| Crystal | Symmetry | Functional | Absorption cross section per unit volume of a small sphere in water from 400 to 700 nm [μm²/μm³] |
|---|---|---|---|
| Al3Pd2Ru | P4/mmm | ML-DFT-r2SCAN | 24.9 |
| TiNb6Zn12Au3 | Cmcm | ML-DFT-r2SCAN | 13.8 |
| Co4TiSr | F-43m | ML-DFT-r2SCAN | 13.8 |
| MgCuAuTi | F-43m | ML-DFT-r2SCAN | 17.6 |
| Pt7Ru2Fe2MnTi2 | F-43m | ML-DFT-r2SCAN | 8.60 |
| Ga9Rh2Ba3 | Immm | ML-DFT-r2SCAN | 16.6 |
| NiAg5Pd7Au3 | P4/nbm | ML-DFT-r2SCAN | 21.2 |
| PdCu6Sn2 | C2/m | ML-DFT-r2SCAN | 20.0 |
| Cu8ZnP4 | I4/m | ML-DFT-r2SCAN | 14.2 |
| In2PtLa | I41/amd | ML-DFT-r2SCAN | 18.6 |
| SrMgGa3 | I4mm | ML-DFT-r2SCAN | 12.4 |
| ZnCu8Ge2 | Pmmn | ML-DFT-r2SCAN | 20.5 |